Estimates, from a fitted model

ML-estimated bulk modulus B [GPa]:
Bi12Fe4Ce, 63
ErNbO3, 180
barium monohydride (BaH), 21.9
CuGa2Ca, 65
dibarium germanate (Ba2GeO4), 74
AlZr2N, 157
GdS9Cl3, 18.1
Ga0.74Sb1.26Te3, 32.4
PtMnKCl5, 18.3
Mo0.52W0.48, 290
Fe0.72Ir0.28, 181
CaCd0.24B0.48Pd2.76 (Pm-3m), 123
Ti2BaAs2O10, 72
CsZnF4, 32.8
Fe0.2Mn0.8F2, 95
Na3P5O9, 27.4
Rb0.06Cs0.94O1.87, 18.5
In0.5067Pd0.0323Nb3Te4 (P63/m), 73
ReC4RuCl2O5, 14.8
Ga24Li4, 53
Sm5Si5O17, 127
SiTe3, 17.5
BaRu2O6, 87
Ba5Ga3F19, 51